Estimates for ideal, clean interfaces

| Compound | Method | Remark | W_sep [J/m2] |
|---|---|---|---|
| α-Pa (110)/tetragonal Cu2CdSnS4 (001) interface | surrogate r²SCAN+rVV10 | this method failed a lab check: work of separation | 3.24 |
| fcc Au (111)/hexagonal Hf5Si3 (0001) interface | surrogate r²SCAN+rVV10 | - | 3.93 |